Machine-learning estimates, not calculations

1. HfO2 in Pca21, iodine migration by the interstitial mechanism, polar orthorhombic, charge -1: ML-r2SCAN migration barrier 1.14 eV
2. 4H-SiC, substitutional ruthenium on the silicon sublattice beside a Cl_C substitution: ML-predicted HSE06 (remark: shallow levels aren't counted) transition level above valence band (+1/-1) 2.62 eV
3. diamond cubic Si in Fd-3m, complex of an extra, interstitial Fe atom and interstitial Na: estimated HSE06 binding energy (positive if they attract) (Fe_i(0) + Na_i(+1) → Fe_i–Na_i(+1)) 0.15 eV